Learned estimates of DFT results for known or invented materials

- AuBaGa₂Sn (I4mm, No. 107), neutral V_Ba: ML-r2SCAN change of the net moment by a vacancy 0.00 μB